Neural-network predictions for real and hypothetical materials

Sc₂In₄O₉ [P3̄c1] by ML-r²SCAN -> E_b (hole polaron) 270 meV
ordered Na₀.₅Li₁.₅CuSn [P3m1] by ML-r²SCAN -> plasmonic quality factor −ε_1/ε_2 at 633 nm 0.25
Pd₁₉Tl₅ [P4/mmm] by ML-r²SCAN -> magnetic moment 0.001 Bohr magnetons per atom
CaSnF₆ [C2] by ML-r2SCAN shifted to the HSE06 gap -> direct-transition absorption coefficient α(589 nm) 0.0 per μm